Neither calculated nor measured, every value below is a machine-learned model's estimate of what the named method would find. Some random noise has been added.

ML-estimated r2SCAN predicts the segregation energy for the Cr_i defect at the Si(001) face beneath a layer of TiSe (remark: an idealized interface) to be about -0.83 eV.
Entry for a layer of TiAl(101) on a substrate of CaO(001) with carbon at 10.2 atoms per nm² sandwiched between them (remark: this method failed a lab check: a work of adhesion's change between two substrates): ML-estimated r2SCAN+rVV10 work of separation (relaxed separated slabs minus the joined interface, per unit area, with the impurity on its preferred side) = 1.61 J m-2.
ML-estimated HSE06 | a pair made of an Au interstitial and a Si-for-O substitution (Auᵢ–Si_O) in cubic Y₂O₃ | binding energy (positive if they attract) (between neutral defects) | 2.3 eV
With ML-estimated HSE06, the binding energy (positive if they attract) (between neutral defects) for substitutional tantalum on the silicon site complexed with substitutional tantalum on the germanium site (TaSi–TaGe) in zincblende Si₀.₅Ge₀.₅ (ordered alloy) is 2.0 eV.
Density functional theory with ML-estimated r2SCAN+rVV10 puts the relaxed work of separation for the interface between Ta(110) and corundum-structured Al2O3(11-20) containing an amount of chlorine equivalent to 0.70 ML (remark: this method failed a lab check: a work of adhesion's change between two substrates) at 0.4 J m-2.
Property: interfacial work of separation (both surfaces relaxed, impurity retained by the one that binds it more strongly); system: the V(110)/rutile-structured TiO2(100) interface after the addition of aluminum at a coverage of 1/2 ML (remark: this method failed a lab check: a work of adhesion's change between two substrates); ML-estimated r2SCAN+rVV10 value: 2.0 J m-2.
This section concerns a substitutional Sr impurity adjacent to a substitutional P impurity (SrGe–PGe) in α-germanium, whose E$_b$ (energy cost of separating the pair) for neutral defects in ML-estimated HSE06 is 1.99 eV.
In the ML-estimated HSE06 description of the Au_i–Ta_i center in Ge, the E_b for neutral defects (positive means attraction) is 1.3 eV.
What does ML-estimated HSE06 give for the binding energy for neutral pair from neutral constituents (positive means attraction) of a defect pair of an O vacancy and a Ba-for-Be substitution (VO–BaBe) in bromellite (BeO)? about 4.44 eV.
Property: association energy for neutral pair from neutral constituents (isolated defects minus complex); system: a pair made of a P-on-Si substitution and a Cd-on-Ge substitution in zinc blende Si0.5Ge0.5 (ordered alloy); ML-estimated HSE06 value: about 2.00 eV.
For a Cu–Sc defect pair (Cu(i)–Sc(i)) in anatase (titanium dioxide), we find the ML-estimated HSE06 binding energy (positive if they attract) (between neutral defects) to be -0.4 eV.
ML-estimated r2SCAN predicts the interface segregation energy (referenced to the dopant inside the semiconductor, negative if the best interface site attracts it) for the ruthenium interstitial at the interface that Ge(001) forms with NiAs2 (remark: an idealized interface) to be about -2.5 eV.
With ML-estimated r2SCAN+rVV10, the relaxed separation work (lower of the values for leaving the impurity on the film or on the substrate) for a film of Ir(111) on Na2O(111) with titanium at 0.11 monolayer coverage at the interface (remark: this method failed a lab check: a work of adhesion's change between two substrates) is about 1.3 J m-2.
For a system consisting of Al-terminated V2AlC(0001) coated with Sr(111), with 3.5e14 atoms/cm² of boron at the boundary (remark: this method has passed no lab check, and failed one on pairs that react), the ML-estimated r2SCAN+rVV10 impurity-modified work of separation is 1.9 J m-2.
Within the ML-estimated r2SCAN approximation, the relaxed separation work for RuAl(110) on Y-terminated YB2(11-21) with a sheet density of 2.8e14 sulfur atoms per cm² trapped beneath the film (remark: not checked against measurements) takes the value 1.2 J m-2.
Checked the ML-estimated HSE06 association energy (positive means attraction) for neutral pair from neutral constituents for a fluorine–strontium defect pair (FO–SrIn) in cubic diindium trioxide and got 2.74 eV.
At the ML-estimated HSE06 level, the E_b (energy cost of separating the pair) for neutral defects for Zr on Ge's site next to interstitial Cr in zinc-blende SiGe (F-43m, an ordered alloy) is about 0.9 eV.
